These calculated values have been blurred a little, so none is exact

compound & symmetry & system & functional & result \\
\hline
cubic indium oxide & - & gallium substituting for indium neighboring zinc substituting for indium (Ga$_\text{In}$–Zn$_\text{In}$) & approximate DFT-HSE06 & E$_{bind}$ (positive means attraction) for E$_F$ = E$_v$ + E$_g$/2 -0.09 eV \\
MgO & Fm-3m & Al on Mg's site next to Ga on Mg's site & approximate DFT-HSE06 & E$_{bind}$ (positive means attraction) for Al$_\text{Mg}^{•}$ + Ga$_\text{Mg}^{•}$ -> (Al$_\text{Mg}$–Ga$_\text{Mg}$)$^{••}$ -0.46 eV \\
diamond cubic silicon & Fd$\bar{3}$m, cubic & substitutional gold neighboring a hydrogen interstitial defect (Au$_\text{Si}$–H$_\text{i}$) & approximate DFT-HSE06 & E$_{bind}$ (positive means attraction) for Au$_\text{Si}^{×}$ + H$_\text{i}^{•}$ -> (Au$_\text{Si}$–H$_\text{i}$)$^{•}$ 0.62 eV \\
hexagonal gallium nitride & - & oxygen substituting for nitrogen neighboring a nitrogen monovacancy (O$_\text{N}$–V$_\text{N}$) & approximate DFT-HSE06 & E$_{bind}$ (positive means attraction) for O$_\text{N}^{•}$ + V$_\text{N}^{•••}$ -> (O$_\text{N}$–V$_\text{N}$)$^{••••}$ -1.29 eV \\
alpha-alumina & R$\bar{3}$c, rhombohedral & calcium substituting for aluminum neighboring magnesium substituting for aluminum (Ca$_\text{Al}$–Mg$_\text{Al}$) & approximate DFT-HSE06 & E$_{bind}$ (positive means attraction) for neutral defects 0.54 eV \\
monoclinic hafnium oxide & - & lutetium substituting for hafnium neighboring magnesium substituting for hafnium (Lu$_\text{Hf}$–Mg$_\text{Hf}$) & approximate DFT-HSE06 & E$_{bind}$ (positive means attraction) for E$_F$ = E$_v$ + E$_g$/2 -0.04 eV \\
4H-silicon carbide & - & gallium substituting for silicon neighboring titanium substituting for silicon (Ga$_\text{Si}$–Ti$_\text{Si}$) & approximate DFT-HSE06 & E$_{bind}$ (positive means attraction) for n-type limit, E$_F$ = E$_c$ -0.14 eV \\
baddeleyite (zirconia) & - & calcium substituting for zirconium neighboring tantalum substituting for zirconium (Ca$_\text{Zr}$–Ta$_\text{Zr}$) & approximate DFT-HSE06 & E$_{bind}$ (positive means attraction) for n-type limit, E$_F$ = E$_c$ -0.05 eV \\